# Values estimated by a neural network for known or invented materials (not calculations)

amorphous Si75Ti25 oxynitride with 52% N; ML-r2SCAN+rVV10 (remark: a learned potential made the glass); formation energy: -1.99 eV/atom
amorphous 60Nb2O5–33.6SiO2–6.4TiO2 (mol%); ML-r2SCAN+rVV10 (remark: a learned potential made the glass); formation energy: -2.87 eV/atom
amorphous B79Sn21; ML-r²SCAN (remark: a learned potential made the glass); formation energy: 0.20 eV/atom
amorphous As25Sn75; ML-r2SCAN+rVV10 (remark: a learned potential made the glass); formation energy: 0.08 eV/atom